Estimates for ideal, clean interfaces

{"formula": "Cmce Ga(100) on P-3m1 La2O3(0001)", "xc": "ML-predicted r2SCAN+rVV10", "remark": "this method failed a lab check: work of separation", "work of separation [J m-2]": 0.68}
{"formula": "tetragonal Nb₅Se₄(110)/B20 PdGa(100)", "xc": "ML-predicted r2SCAN+rVV10", "work of separation [J m-2]": 1.32}
{"formula": "trigonal MgI₂(0001)/SiO₂(001) [I4̄2d]", "xc": "ML-predicted r2SCAN+rVV10", "work of separation [J m-2]": 0.19}
{"formula": "orthorhombic Sn₂S₃(101)/cubic GaP(110)", "xc": "ML-predicted r2SCAN+rVV10", "work of separation [J m-2]": 0.36}
{"formula": "trigonal Ni₂In₃(101̄0)/orthorhombic Sr₂Sn(001)", "xc": "ML-predicted r2SCAN+rVV10", "remark": "this method failed a lab check: work of separation", "work of separation [J m-2]": 1.67}
{"formula": "bcc Cr(100)/rhombohedral KNdTe₂(101̄1)", "xc": "ML-predicted r2SCAN+rVV10", "remark": "this method failed a lab check: work of separation", "work of separation [J m-2]": 0.76}
{"formula": "cubic LaSn₃(110)/monoclinic TiS₃(101̄)", "xc": "ML-predicted r2SCAN+rVV10", "remark": "this method failed a lab check: work of separation", "work of separation [J m-2]": 1.15}
{"formula": "hexagonal Ti₂GaC(101̄0)/tetragonal FePt(101)", "xc": "ML-predicted r2SCAN+rVV10", "work of separation [J m-2]": 2.25}
{"formula": "C15 YPt₂(110)/cubic PbS(110)", "xc": "ML-predicted r2SCAN+rVV10", "remark": "this method failed a lab check: work of separation", "work of separation [J m-2]": 1.53}
{"formula": "hexagonal MnAs(101̄0)/cubic GeTe(111)", "xc": "ML-predicted r2SCAN+rVV10", "remark": "this method failed a lab check: work of separation", "work of separation [J m-2]": 0.67}
{"formula": "fcc Co(111)/bcc Na(100)", "xc": "ML-predicted r2SCAN+rVV10", "work of separation [J m-2]": 1.35}
{"formula": "rhombohedral Ni₃S₂(101̄1)/cubic FeCo(110)", "xc": "ML-predicted r2SCAN+rVV10", "work of separation [J m-2]": 2.84}